These calculated values have been blurred a little, so none is exact

According to approximate HSE, interstitial Al (Alᵢ) diffusion in cadmium(II) telluride (CdTe) (q = +1) has a ΔE_m for 3D migration of 0.77 eV. At the approximate HSE level, N on C's site next to interstitial H in C [Fd-3m] shows a donor level (+1/0) above E_v of 0.73 eV. At the approximate HSE level, the N_{O}-Zr_{Sc} complex in cubic scandium sesquioxide (remark: N_O–Zr_Sc(+5) has rearranged away from the named sites; N_O–Zr_Sc(+5) may not be converged) shows a transition level (+5/+3) above E_v of 1.35 eV. According to approximate HSE, the N_{Se}-V_{W} complex in 2H-tungsten(IV) selenide has an E_b ((N_{Se}–V_{W})⁻¹ from N_{Se}⁻¹ + V_{W}⁰, isolated defects minus complex) of 0.16 eV. According to approximate HSE, the In_{Hf}-Nb_{Hf} complex in monoclinic hafnium(IV) oxide has an E_b ((In_{Hf}–Nb_{Hf})⁻¹ from In_{Hf}⁻¹ + Nb_{Hf}⁰, isolated defects minus complex) of -0.26 eV. According to approximate r²SCAN, Ar migration by the interstitial mechanism in YOF [R-3m] (rhombohedral, charge 0) has a ΔE_m for migration in the (0 0 1) plane of 0.88 eV. At the approximate HSE level, the V_{Ca}-Fᵢ complex in cubic calcium difluoride (CaF₂) [Fm3̄m, No. 225] (remark: the host may rearrange around v_Ca(0)) shows an E_b ((V_{Ca}–Fᵢ)⁰ from V_{Ca}⁰ + Fᵢ⁰, isolated defects minus complex) of 1.15 eV. At the approximate HSE level, the Ga_{Zr}-Ta_{Zr} complex in monoclinic zirconium(IV) oxide [P2₁/c, No. 14] (remark: the host may rearrange around Ga_Zr–Ta_Zr(+2); the host may rearrange around Ga_Zr(+2)) shows an E_b (Fermi level at the host's own trapped hole's level, isolated defects minus complex) of 0.01 eV. According to approximate HSE, the B_{Si}-Hᵢ complex in 3C-carborundum [F4̄3m, No. 216] has an E_b (n-type limit, E_F = E_c, isolated defects minus complex) of 1.31 eV. At the approximate r²SCAN level, Cu migration by the vacancy mechanism in Ag [Fm-3m] (fcc, on Ag's site, paired with a vacancy of Ag) shows a ΔE_m for 3D migration of 0.6 eV. According to approximate HSE, the Fe_{Ga}-S_{O} complex in monoclinic gallium sesquioxide (remark: Fe_Ga–S_O(+6) may not be converged; the host may rearrange around Fe_Ga–S_O(+6); S_O(+4) may not be converged; the host may rearrange around S_O(+4)) has an E_b (Fermi level at the host's own trapped hole's level, isolated defects minus complex) of 0.5 eV. At the approximate HSE level, the Y_{Al}-Y_{Al} complex in α-aluminum(III) oxide shows an E_b ((Y_{Al}–Y_{Al})⁻¹ from Y_{Al}⁰ + Y_{Al}⁰ + e⁻, isolated defects minus complex) of 0.58 eV. According to approximate HSE, the V_{S}-V_{S} complex in zinc blende ZnS [F4̄3m, No. 216] has an E_b (p-type limit, E_F = E_v, isolated defects minus complex) of -1.32 eV. According to approximate HSE, the C_{Si}-P_{Si} complex in elemental silicon (Si) has an E_b ((C_{Si}–P_{Si})⁺¹ from C_{Si}⁰ + P_{Si}⁺¹, isolated defects minus complex) of -0.66 eV. At the approximate r²SCAN level, interstitial Zr (Zrᵢ) diffusion in gallium mononitride (GaN) (q = +2) shows a ΔE_m for migration in the (0 0 1) plane of 1.54 eV. According to approximate HSE, the Al_{Zn}-V_{O} complex in monoclinic indium gallium zinc oxide (InGaZnO₄) [P2/m, No. 10] (ordered arrangement of the alloy atoms) has an E_b (neutral defects, isolated defects minus complex) of 0.01 eV.